Properties predicted by machine learning for possibly hypothetical materials:

ML-r²SCAN+rVV10 gives Sr3GaP (C2/m) a λ × ρ_0 of 73 ×10⁻¹⁶ Ω m². ML-r²SCAN predicts that YNi5Ge3 (Pnma) has a λ × ρ_0 of 21.4 ×10⁻¹⁶ Ω m². ML-r²SCAN gives HfAu2Pt2 (Cmcm) a λ × ρ_0 of 17.3 ×10⁻¹⁶ Ω m². ML-r²SCAN gives HfPd3Pt2 (P6/mmm) a λ × ρ_0 of 12.3 ×10⁻¹⁶ Ω m². ML-r²SCAN predicts that TaNiIr2 (R-3m) has a λ × ρ_0 of 15.9 ×10⁻¹⁶ Ω m². ML-r²SCAN gives LaPd2GaSb (P4/nmm) a λ × ρ_0 of 15.0 ×10⁻¹⁶ Ω m². ML-r²SCAN predicts that La3MgMo2N6O3 (R3m) has a λ × ρ_0 of 77 ×10⁻¹⁶ Ω m². ML-r²SCAN gives NbTa5Sn2 (P-4m2) a λ × ρ_0 of 12.7 ×10⁻¹⁶ Ω m². ML-r²SCAN predicts that Pd6NiP4 (P-6m2) has a λ × ρ_0 of 15.6 ×10⁻¹⁶ Ω m². ML-r²SCAN gives Ba5Y9PtAu2O10 (I4) a λ × ρ_0 of 51.0 ×10⁻¹⁶ Ω m². ML-r²SCAN gives Ca4Al6Cu2Pd2Pt5 (P2/m) a λ × ρ_0 of 16.8 ×10⁻¹⁶ Ω m². ML-r²SCAN gives Ir3Sc (Pnma) a λ × ρ_0 of 17.0 ×10⁻¹⁶ Ω m². ML-r²SCAN predicts that AuPd4P2 (Cmmm) has a λ × ρ_0 of 14.4 ×10⁻¹⁶ Ω m². ML-r²SCAN predicts that SrCaPd2 (Amm2) has a λ × ρ_0 of 44.7 ×10⁻¹⁶ Ω m². ML-r²SCAN gives RbPa2P3 (P-3m1) a λ × ρ_0 of 50.9 ×10⁻¹⁶ Ω m². ML-r²SCAN gives NiGaB (P4/nmm) a λ × ρ_0 of 10.7 ×10⁻¹⁶ Ω m². ML-r²SCAN gives Sr7Al8Zn9Au3 (Pmm2) a λ × ρ_0 of 22.4 ×10⁻¹⁶ Ω m². ML-r²SCAN+rVV10 predicts that Ba4MgPt (C2/c) has a λ × ρ_0 of 44.7 ×10⁻¹⁶ Ω m². ML-r²SCAN gives Sr6In6Ga3Ag10Au5 (P1) a λ × ρ_0 of 20.3 ×10⁻¹⁶ Ω m². ML-r²SCAN predicts that YRhZnIn (Cmc21) has a λ × ρ_0 of 15.3 ×10⁻¹⁶ Ω m². ML-r²SCAN predicts that Pt3Ge (P3m1) has a λ × ρ_0 of 22.0 ×10⁻¹⁶ Ω m². ML-r²SCAN predicts that La2Pt3Zr4Si2 (P6mm) has a λ × ρ_0 of 28.7 ×10⁻¹⁶ Ω m². ML-r²SCAN predicts that Mg4RhAg3 (P4/mmm) has a λ × ρ_0 of 12.1 ×10⁻¹⁶ Ω m². ML-r²SCAN predicts that VNi3Al (P-1) has a λ × ρ_0 of 16.5 ×10⁻¹⁶ Ω m². ML-r²SCAN gives TiTcRhIn (Pmma) a λ × ρ_0 of 15.9 ×10⁻¹⁶ Ω m². ML-r²SCAN predicts that Ti5IrGa2 (I4/mmm) has a λ × ρ_0 of 23.1 ×10⁻¹⁶ Ω m². ML-r²SCAN gives LaNi2Al3 (P6/mmm) a λ × ρ_0 of 12.6 ×10⁻¹⁶ Ω m². ML-r²SCAN gives Ca3Zn2In3Ge (P-62m) a λ × ρ_0 of 24.8 ×10⁻¹⁶ Ω m². ML-r²SCAN predicts that Hf5Sn3Bi (P6_3/mcm) has a λ × ρ_0 of 28.4 ×10⁻¹⁶ Ω m². ML-r²SCAN gives Ru2Cu3 (Fdd2) a λ × ρ_0 of 14.2 ×10⁻¹⁶ Ω m². ML-r²SCAN predicts that TaNi6Cu5 (P2/m) has a λ × ρ_0 of 15.1 ×10⁻¹⁶ Ω m². ML-r²SCAN+rVV10 predicts that Hf5CuSb3 (P6_3/mcm) has a λ × ρ_0 of 23.5 ×10⁻¹⁶ Ω m².